Estimated by a model fitted to DFT

When cubic V₃Sn(100)/cubic In₂O₃(110) is calculated with ML-estimated r2SCAN+rVV10 (remark: this method failed a lab check: work of separation), the separation work is 3.3 J/m2.

When rhombohedral Sb(0001)/pyrochlore Bi₂Ru₂O₇(111) is calculated with ML-estimated r2SCAN+rVV10, the separation work is 0.7 J/m2.

When CsCl-type HoHg(100)/L-Mg₂NF(001) is calculated with ML-estimated r2SCAN+rVV10 (remark: this method failed a lab check: work of separation), the separation work is 1.5 J/m2.

When cubic LaPd₃(111)/cubic ZrB₁₂(111) is calculated with ML-estimated r2SCAN+rVV10, the separation work is 3.4 J/m2.